Surrogate-model predictions

## cubic Rb2SnCl6(110)/rhombohedral RhF3(10-14) interface
ML-estimated r²SCAN+rVV10 results
work of separation: 1.17 J/m²